Wherever a method is named below, the value is a machine-learned estimate of what it would give, not a calculation or measurement. Some random noise has been added.

The surrogate r2SCAN interfacial segregation energy (energy at the preferred interface site, taking the semiconductor interior as zero) for the amorphous SiO1.22N0.52/SiGe(001) interface with interstitial Hf (remark: an idealized interface; a learned potential made the glass) is -5.1 eV.
For reference, the surrogate HSE06 pairing energy (isolated neutral defects minus neutral pair, positive if bound) for an interstitial Zr atom and F on the N sublattice in adjacent positions in the bulk hexagonal BN lattice is 3.1 eV.
The surrogate HSE06 data give the defect-defect binding energy for a complex of Mn substituting for In and the V_O defect at nearest-neighbour separation in crystalline InGaZnO4, with Ga and Zn ordered in rows (remark: all defects neutral) as 0.1 eV.
Density functional theory with surrogate HSE06 puts the pair stabilization energy (energy saved by combining two neutral defects into a neutral complex) for one B atom adsorbed on the sheet adjacent to Re at a site normally held by W in monolayer WSe2 at about 1.6 eV.
Based on surrogate r2SCAN+rVV10, the work of separation for Au(111) bonded to Ti-ended aluminium diboride-type TiB2(0001) with 1.8e14 Cl atoms per square centimetre in between (remark: this method has passed no lab check, and failed one on pairs that react) is estimated at 3.6 J/m2.
Our surrogate r2SCAN estimate of the interface segregation energy (referenced to the dopant inside the semiconductor, negative if the best interface site attracts it) for interstitial Cu placed at the BaGe6-on-Si(001) interface (remark: an idealized interface) is -1.9 eV.
As for a layer of Au(111) on a substrate of TiSi2(001) (C49 structure) with 5.1 atoms/nm² of Cr sandwiched between them (remark: this method has passed no lab check, and failed one on pairs that react), the relaxed work of separation (impurity left on the energetically preferred surface) with surrogate r2SCAN+rVV10 comes out at 2.6 J/m2.
Property: interfacial segregation energy; system: an interstitial Fe atom at the buried interface of amorphous Sc2O3-covered Si3Ge(001) (remark: an idealized interface; a learned potential made the glass); surrogate r2SCAN value: about -0.2 eV.
The surrogate HSE06 number for the pair stabilization energy (energy saved by combining two neutral defects into a neutral complex) of the Cr-on-Zn substitution immediately neighbouring substitutional Fe on the Zn site in wurtzite ZnO is 0.9 eV.
Q: What is the surrogate HSE06 complex binding energy (sum of the two neutral formation energies minus that of the neutral pair) for one Sb atom in place of a host O atom and a single O vacancy in adjacent positions in the cuprite Cu2O lattice? A: 1.1 eV.
Going by surrogate HSE06, the association energy (energy released on pairing, with all species neutral) for Li at an interstitial site immediately neighbouring the Si_Sc substitutional defect in Sc2O3 should be about 0.4 eV.
The surrogate HSE06 value of the neutral binding energy (referenced to the two isolated neutral defects, positive if pairing is favoured) for the Br_Se substitutional defect as a nearest neighbour of interstitial B in WSe2 (P63/mmc) is 0.37 eV.
Surrogate r2SCAN+rVV10 work of separation for Ir(001) bonded to LiYF4(112) (scheelite structure) with 10.7 S atoms per square nanometre in between (remark: this method failed a lab check: a work of adhesion's change between two substrates): about 0.4 J/m².
Surrogate r2SCAN+rVV10 predicts the relaxed interfacial work of separation for CaF2(111) (fluorite structure) coated with Nb(110), with B at a coverage of 0.88 ML at the boundary (remark: this method failed a lab check: a work of adhesion's change between two substrates) to be 0.4 J/m².
Modelling one Mg atom in place of a host Ge atom at the interface that Ge(001) forms with Hf2Si (remark: an idealized interface) with surrogate r2SCAN, one finds that the interface segregation energy (referenced to the dopant inside the semiconductor, negative if the best interface site attracts it) is -1.75 eV.
Entry for the nearest-neighbour configuration of substitutional Co on the Ti site and Ti at an interstitial site in rutile TiO2: surrogate HSE06 pair binding strength (energy by which the neutral pair lies below its separate neutral constituents) = 3.5 eV.
The surrogate r2SCAN bulk-to-interface segregation energy for S occupying one Si site where Sr meets Si(001) (remark: an idealized interface) is -3.0 eV.
